Surrogate-model predictions

A carbon-on-hafnium substitution next to a rhenium-on-zirconium substitution (C<sub>Hf</sub>–Re<sub>Zr</sub>) in HfZrO<sub>4</sub> (space group Pc, No. 7) (ordered alloy phase) was studied in surrogate HSE06 (remark: shallow levels aren't counted), where its charge-state transition level (-3/-4) referenced to the VBM equals 4.99 eV.